Estimated by a model fitted to DFT

compound  symmetry  case  method  remark  result
wurtzite GaN  -  nearest-neighbour pair of a single O interstitial and one Si atom in place of a host Ga atom  ML-predicted HSE06  shallow levels aren't counted  +1/-1 thermodynamic level (from VBM) 2.28 eV
crystalline InGaZnO4, with Ga and Zn ordered in rows  -  Ca at an In site next to La in place of one In atom  ML-HSE06  shallow levels aren't counted  +1/0 ionization level above the VBM 0.23 eV
cubic BN  -  Ga on the N site next to P substituting for N  ML-predicted HSE06  shallow levels aren't counted  ε(+2/+1) referenced to the valence band edge 0.93 eV
molybdenite (MoS2)  P63/mmc  Li_Mo substitutional defect and a single Se atom replacing S on neighbouring sites  ML-HSE06  shallow levels aren't counted  position of the -2/-3 level above the VBM 1.11 eV
alpha-quartz SiO2  -  calcium on the silicon site next to phosphorus at a silicon site  ML-estimated HSE06  shallow levels aren't counted  0/-1 ionization level above the VBM 2.32 eV
ZrSiO4  I41/amd  interstitial Ni atom immediately neighbouring the Na-on-Zr substitution  ML-estimated HSE06  shallow levels aren't counted  -1/-2 level, VBM-referenced 3.75 eV
2H-AlN  -  Cl_i defect paired with Zr on the Al sublattice at nearest-neighbour distance  surrogate HSE06  shallow levels aren't counted  ε(+1/0) referenced to the valence band edge 2.59 eV
4H-SiC  -  In at a site normally held by C in the first coordination shell of P at a site normally held by C  surrogate HSE06  shallow levels aren't counted  (+3/+2) level measured from the valence band maximum 0.02 eV